Q: What does ML-r²SCAN give for Mg$_2$RuSn [F-43m, no. 216]?
A: The room-temperature resistivity is 24.5 μΩ-cm.

Task: estimate the ML-r²SCAN result for a-Ti$_{55}$B$_{45}$ (remark: a learned potential made the glass).
Answer: formation energy E$_f$ -0.46 eV/atom

Task: estimate the ML-r2SCAN+rVV10 result for RbCaAsCl$_6$ [P312, no. 149].
Answer: CBM effective mass 2.11 mₑ

Q: What does ML-r²SCAN give for La$_3$ScMg$_2$ [P4/mmm, no. 123]?
A: The predicted bandgap is 0.00 eV.

Q: What does ML-r²SCAN give for CeCl8Na3 [Pm-3m]?
A: The free-carrier plasma frequency is 1.29 eV.

Task: estimate the ML-r²SCAN result for ReFe$_2$ [P6$_3$/mmc, no. 194].
Answer: free-carrier plasma frequency 3.00 eV

Task: estimate the ML-HSE06+SOC result for the junction between ZnS and GaP$_{0.875}$As$_{0.125}$, (110) orientation, at the in-plane lattice constant of GaAs (remark: this method failed a lab check).
Answer: CBM of GaAs$_{0.125}$P$_{0.875}$ relative to ZnS 0.14 eV

Task: estimate the ML-r²SCAN result for largely disordered Bi/amorphous ZrO$_2$, with 4.5 O/nm² at the interface (remark: a learned potential made the glass).
Answer: unrelaxed interfacial separation energy per unit area 2.36 J/m2

Q: What does ML-r2SCAN+rVV10 give for amorphous Al58Ni35Zr7 oxide (remark: a learned potential made the glass)?
A: The density (d) is 4.02 g/cm³.

Q: What does ML-HSE give for HfTiSe2O8 [C2/m]?
A: The high-frequency dielectric constant is 3.76.

Task: estimate the ML-r2SCAN+rVV10 with HSE06 band edges result for the fcc Rh(110)/tetragonal Ca$_2$ZnN$_2$(110) interface (remark: this method failed a lab check).
Answer: n-type barrier height 0.34 eV

Q: What does ML-RPBE give for the (107) surface plane of Mg$_4$P$_2$O [I4/mmm, no. 139]?
A: The adsorption energy of atomic chlorine at the GGA-RPBE level is -1.12 eV.

Q: What does ML-r2SCAN+rVV10 give for the orthorhombic BaH$_2$(011)/orthorhombic Ir$_2$Si(100) interface (remark: this method failed a lab check)?
A: The W$_{sep}$ is 2.72 J/m2.

Task: estimate the ML model of the study of adsorption in HSE06 (starting from r2SCAN's structures) result for the (100) surface of CaMgPt2Al [I-4m2].
Answer: HSE06 adsorption energy of CO -1.02 eV

Task: estimate the ML-RPBE result for the (10-11) surface of YMgAu2Ga2 [P-3m1].
Answer: adsorption energy of atomic hydrogen at the GGA-RPBE level -0.06 eV

Task: estimate the ML-r²SCAN result for Ti$_{21}$Nb$_7$Si$_{10}$ [P4/mmm, no. 123].
Answer: formation energy from the elements -0.52 eV/atom